Estimated by a model fitted to DFT

Crystal	Method	Interfacial work of separation [J/m2]
BaAgP(0001) (P63/mmc) with an AlSb(111)A (F-43m) overlayer	ML-predicted r2SCAN+rVV10	0.7